Wherever a method is named below, the value is a machine-learned estimate of what it would give, not a calculation or measurement. Some random noise has been added.

Within the ML-estimated HSE06 approximation, the neutral-interstitial binding energy for interstitial Cu bound to a vacancy decorated with two Mg on adjacent substitutional sites in Ge takes the value about 2.2 eV.
The ML-estimated HSE06 data give the interstitial-to-cluster binding energy for germanium containing a single H interstitial attached to a monovacancy with one Te substituted in its first shell (remark: all defects neutral) as 2.1 eV.
Using ML-estimated HSE06, we find that the binding energy (drop in energy from two distant neutral defects to one neutral pair) for Co occupying one Ge site paired with the O_Si substitutional defect at nearest-neighbour distance in SiGe, ordered as zinc blende (the real alloy is random) is 1.6 eV.
For one Nb atom in place of a host Si atom with the S_i defect as its nearest neighbour in Si, ML-estimated HSE06 gives the neutral-state binding energy as 2.7 eV.
If ML-estimated HSE06 is used for a single Ge vacancy as a nearest neighbour of Au substituting for Ge in SiGe, ordered as zinc blende (the real alloy is random), the resulting binding energy (cost of moving the two defects far apart, all species neutral) is about 1.3 eV.
The ML-estimated HSE06 functional places the pair binding energy for the first-neighbour pair formed by substitutional Ag on the Si site and the Mn_i defect in SiGe (F-43m) (remark: all defects neutral) at about 1.8 eV.
This section concerns a monovacancy with four Al substituted in its first shell in Si (Fd-3m) after capturing interstitial Zn (remark: all defects neutral), whose incremental interstitial binding energy in ML-estimated HSE06 is 1.8 eV.
The value we adopt for the ML-estimated HSE06 pair binding strength (energy by which the neutral pair lies below its separate neutral constituents) of Ag at a site normally held by Ge paired with the Zn interstitial at nearest-neighbour distance in Ge is 1.8 eV.
Based on ML-estimated HSE06, the binding energy (separated minus paired, all defects neutral) for Br at a site normally held by Ge immediately neighbouring an interstitial N atom in SiGe, ordered as zinc blende (the real alloy is random) is estimated at about 2.80 eV.
We report the ML-estimated HSE06 defect-defect binding energy for Ta occupying one Ge site adjacent to Cd occupying one Si site in SiGe (F-43m) (remark: all defects neutral) as 1.2 eV.
The ML-estimated HSE06 pair binding energy (neutral charge states, negative if unbound) for germanium with one Co atom in place of a host Ge atom sitting right next to one Zn atom in place of a host Ge atom is 0.3 eV.
The predicted complex binding energy (sum of the two neutral formation energies minus that of the neutral pair) for germanium containing a single B atom replacing Ge and B at a site normally held by Ge as nearest neighbours, using ML-estimated HSE06, is -0.3 eV.
If you need the pair dissociation energy (energy needed to split the neutral pair into isolated neutral defects) for the 1NN complex of one Zn atom in place of a host Si atom with interstitial Pd in Si, ML-estimated HSE06 gives 1.9 eV.
In this work, the overall cluster binding energy (all species neutral, positive when more stable than the fully separated parts) for the Sn3TeV complex in silicon at the ML-estimated HSE06 level is 5.7 eV.
The short answer is that the ML-estimated HSE06 defect-defect binding energy for the nearest-neighbour configuration of Pd on the Ge sublattice and one Co atom in an interstitial position in SiGe (F-43m) (remark: all defects neutral) is 1.76 eV.
For a system consisting of the nearest-neighbour configuration of a single Nb atom replacing Ge and Sc substituting for Ge in SiGe, ordered as zinc blende (the real alloy is random), the ML-estimated HSE06 pair binding energy (energy of the isolated neutral defects minus that of the neutral pair) is about 1.3 eV.
